Estimated by a model fitted to DFT

Within estimated r2SCAN+rVV10, P42/mnm MgTa2O6(100) on Pm-3m Ca3SnO(100) is found to have a separation work of 1 J/m².